Values estimated by a neural network

- CaZn2As2 (P-3m1), Zn vacancy: ML-r²SCAN with HSE06 band edges (remark: further charges may be stable) charge-state transition level (-/0) referenced to the VBM 0.0 eV
- octalithium plumbate (R-3), substitutional bismuth impurity at the lead site (Bi_Pb): ML-r²SCAN with HSE06 band edges (remark: further charges may be stable) charge-state transition level (-/0) referenced to the VBM 2.4 eV
- MgHg7Se8 (F-43m), Li on Mg's site: ML-HSE (remark: further charges may be stable) charge-state transition level (-/0) referenced to the VBM 0.0 eV
- potassium metaphosphate (P21/c), substitutional carbon impurity at the oxygen site (C_O): ML-HSE (remark: further charges may be stable) charge-state transition level (-/0) referenced to the VBM 3.6 eV
- Ba1 Sr5 Te6 (C2/m), substitutional potassium impurity at the barium site (K_Ba): ML-r²SCAN+rVV10 with HSE06 band edges (remark: further charges may be stable) charge-state transition level (-/0) referenced to the VBM 0.1 eV
- Al1 Ba1 F7 Zn1 (P21/c), substitutional oxygen impurity at the fluorine site (O_F): ML-r²SCAN with HSE06 band edges (remark: further charges may be stable) charge-state transition level (-/0) referenced to the VBM 3.3 eV
- Al1 Ga2 Sb3 (I-4m2), substitutional germanium impurity at the antimony site (Ge_Sb): ML-r²SCAN+rVV10 with HSE06 band edges (remark: further charges may be stable) charge-state transition level (-/0) referenced to the VBM 0.0 eV
- Cr1 Na1 Se2 (R-3m), substitutional nitrogen impurity at the selenium site (N_Se): ML-r²SCAN+rVV10 with HSE06 band edges (remark: further charges may be stable) charge-state transition level (-/0) referenced to the VBM 0.3 eV
- strontium gadolinium tantalate (P21/c), strontium on the gadolinium site (Sr_Gd): ML-HSE (remark: further charges may be stable) charge-state transition level (-/0) referenced to the VBM 0.7 eV
- N2 O3 Zr3 (Cm), substitutional aluminum impurity at the zirconium site (Al_Zr): ML-r²SCAN with HSE06 band edges (remark: further charges may be stable) charge-state transition level (-/0) referenced to the VBM 0.5 eV
- AgCuCdSiSe4 (I-4), N on Se's site: ML-r²SCAN with HSE06 band edges (remark: further charges may be stable) charge-state transition level (-/0) referenced to the VBM 0.3 eV
- TlBeInF4 (P21/m), F vacancy: ML-r²SCAN with HSE06 band edges (remark: further charges may be stable) charge-state transition level (-/0) referenced to the VBM 2.0 eV
- silicon disulfide (P21/c), substitutional titanium impurity at the silicon site (Ti_Si): ML-r²SCAN+rVV10 with HSE06 band edges (remark: further charges may be stable) charge-state transition level (-/0) referenced to the VBM 2.9 eV
- Ba1 Mg1 Te2 (I4/mcm), tellurium on the magnesium site (Te_Mg): ML-HSE (remark: further charges may be stable) charge-state transition level (-/0) referenced to the VBM 1.4 eV
- Cu1 K1 Sn1 Te2 (Pnma), substitutional magnesium impurity at the copper site (Mg_Cu): ML-r²SCAN with HSE06 band edges (remark: further charges may be stable) charge-state transition level (-/0) referenced to the VBM 1.1 eV
- K8 Mg1 O20 Tl2 W3 Y2 (Pm), tungsten interstitial (W_i): ML-HSE (remark: further charges may be stable) charge-state transition level (-/0) referenced to the VBM 3.0 eV
- Ca1 S5 Sn2 (C2), tin interstitial (Sn_i): ML-r²SCAN with HSE06 band edges (remark: further charges may be stable) charge-state transition level (-/0) referenced to the VBM 2.0 eV
- Be1 Na2 Se2 (Ibam), substitutional phosphorus impurity at the selenium site (P_Se): ML-DD-RSH-CAM (remark: further charges may be stable) charge-state transition level (-/0) referenced to the VBM 1.9 eV
- KDyO2 (R-3m), Dy on K's site: ML-HSE (remark: further charges may be stable; 4f levels left out) charge-state transition level (-/0) referenced to the VBM 5.3 eV
- As1 Mg6 N2 P9 Sn6 (P1), magnesium-site vacancy (V_Mg): ML-HSE (remark: further charges may be stable) charge-state transition level (-/0) referenced to the VBM 0.8 eV
- BaScF5 (C2/c), Sc vacancy: ML-r²SCAN with HSE06 band edges (remark: further charges may be stable) charge-state transition level (-/0) referenced to the VBM 2.2 eV
- In1 Ir1 Mg1 Zr1 (F-43m), substitutional iron impurity at the indium site (Fe_In): ML-r²SCAN with HSE06 band edges (remark: further charges may be stable) charge-state transition level (-/0) referenced to the VBM 0.4 eV
- CaTi2Nb4N10 (Cm), V on Ca's site: ML-HSE (remark: further charges may be stable) charge-state transition level (-/0) referenced to the VBM 1.9 eV
- Ga2S3 (P6122), Ga on S's site: ML-r²SCAN+rVV10 with HSE06 band edges (remark: further charges may be stable) charge-state transition level (-/0) referenced to the VBM 1.9 eV